Predictions of a model fitted to DFT for real and hypothetical materials (not simulated directly)

Task: estimate the ML-DFT (r2SCAN) result for CCo2O6 (No. 162).
Answer: shear modulus 91 GPa

Q: What does ML-DFT (PBEsol) give for Ti2TaAuRuC2 (No. 10)?
A: The shear modulus is 104 GPa.

Q: What does ML-DFT (r2SCAN) give for TiCuAl5 (No. 123)?
A: The shear modulus is 57 GPa.

Task: estimate the ML-DFT (r2SCAN) result for Gd2RhPd (No. 225).
Answer: shear modulus 28.7 GPa

Q: What does ML-DFT (r2SCAN) give for Mo2Co5Hf (No. 38)?
A: The shear modulus is 89 GPa.

Task: estimate the ML-DFT (r2SCAN) result for Ho5Ir4Ge (No. 121).
Answer: shear modulus 36.9 GPa

Task: estimate the ML-DFT (r2SCAN) result for Y2Bi12RuO21(TeO3) (No. 146).
Answer: shear modulus 26.5 GPa

Task: estimate the ML-DFT (r2SCAN) result for TaVO5 (I-4).
Answer: shear modulus 49 GPa

Task: estimate the ML-DFT (r2SCAN) result for Ti2Pt2Ga (No. 71).
Answer: shear modulus 56 GPa

Q: What does ML-DFT (r2SCAN) give for ScTi14Re5OsC18 (No. 38)?
A: The shear modulus is 190 GPa.

Task: estimate the ML-DFT (r2SCAN) result for Ca2Mg4SbIr2Rh8 (No. 47).
Answer: shear modulus 67 GPa

Task: estimate the ML-r2SCAN+rVV10 result for SiSn2GeSe6 (No. 47).
Answer: shear modulus 13.0 GPa